Throughout this document, values are a machine-learned model's estimates of what the named functional would produce, not calculations or measurements. Some random noise has been added.

In the ML-HSE06 description of the vacancy-centred InAs3V cluster in germanium, the total binding energy (energy released on assembling the neutral cluster from isolated neutral defects) is 5.3 eV.
System: the nearest-neighbour pair of a single Li interstitial and S on the Ge sublattice in SiGe (F-43m) (remark: all defects neutral); functional: ML-HSE06; binding energy: 0.66 eV.
System: one Be atom in place of a host Ge atom adjacent to a single Fe atom replacing Ge in SiGe, ordered as zinc blende (the real alloy is random); functional: ML-HSE06; binding energy (drop in energy from two distant neutral defects to one neutral pair): about 0.46 eV.
In ML-HSE06, the pairing energy (isolated neutral defects minus neutral pair, positive if bound) associated with Na on the Si sublattice as a nearest neighbour of a single N interstitial in SiGe, ordered as zinc blende (the real alloy is random) is 1.4 eV.
Estimated pair binding energy (energy of the isolated neutral defects minus that of the neutral pair) for one Fe atom in place of a host Si atom next to an interstitial Hf atom in SiGe (ML-HSE06): about 2.24 eV.
For one Li atom in an interstitial position held at a vacancy with three Zn on neighbouring lattice sites in silicon (remark: all defects neutral), ML-HSE06 gives the interstitial trapping energy as 1.68 eV.
